Neural-network predictions for possibly hypothetical materials (not simulated directly).

[ML-r²SCAN] Sr2NiGe3 (space group Pmm2, No. 25): slope of ln(magnetic moment) vs. ln(volume) = 1.39
[ML-r²SCAN] CoHfS4 (space group P2_1/c, No. 14): slope of ln(magnetic moment) vs. ln(volume) = 0.82
[ML-r²SCAN] Ti15Mn4Zn5Cr6 (space group C2/m, No. 12): slope of ln(magnetic moment) vs. ln(volume) = 3.03
[ML-r²SCAN] Mn4VSi3 (space group I4/mcm, No. 140): slope of ln(magnetic moment) vs. ln(volume) = 1.66